Surrogate-model predictions

[surrogate HSE06] alpha-quartz silica, defect pair of F substituting for O and Y substituting for Si (F_O–Y_Si): Eb for neutral pair from neutral constituents (positive means attraction) = 6.33 eV
[ML-HSE06] GaAs (gallium arsenide), defect pair of Mn substituting for Ga and a missing Ga atom (Mn_Ga–v_Ga): Eb for (Mn_Ga–v_Ga)²⁻ formed from Mn_Ga⁻ + v_Ga⁻ (positive means attraction) = 0.32 eV